Output of a DFT surrogate

Ru3Nb on an amorphous ZrO2 substrate | ML-r²SCAN (remark: a learned potential made the glass; this method failed a lab check) | Φm,eff: 4.29 eV
NbSbO4 in Cm | ML-r²SCAN | hole effective mass: 1.85 m0